Output of a DFT surrogate for materials that may not exist

When Sr2AgSb (space group Fm-3m) is calculated with ML-r²SCAN+rVV10, the hole effective mass is 0.136 mₑ.

We ran ML-r²SCAN on Br5RuSr (space group #14) and found that its modulus of elasticity in shear is 8.7 GPa.

When Si and Sc on each other's sites in ScSi2 (space group I4/mmm) (charge: 0) is calculated with ML-r²SCAN, the site-exchange energy for two neighboring atoms is 3.03 eV.

We ran ML-r²SCAN+rVV10 with HSE06 band edges on the point defect V_Se in AuGaSe4Zn2 (space group #121) (remark: further charges may be stable) and found that its (0/+) charge transition level above the VBM is 0.52 eV.

We ran ML-r²SCAN on a (101) slab of Ga4PuZn8 (space group #139) and found that its surface energy is 0.86 J m⁻².

We ran ML-r²SCAN+rVV10 on the Al (100) (Fm-3m)/Ca4Sb2O (001) (I4/mmm) interface (remark: this method failed a lab check) and found that its ideal work of separation is 0.81 J m⁻².

We ran ML-r²SCAN with HSE06 band edges on the point defect Mg_Y in F10NaY3 (space group #225) (remark: further charges may be stable) and found that its (-/0) charge transition level above the VBM is 2.96 eV.

We ran ML-r²SCAN with HSE06 band edges on the Ta2Se/BP (001) interface (remark: this method failed a lab check) and found that its n-type Schottky barrier is 1.00 eV.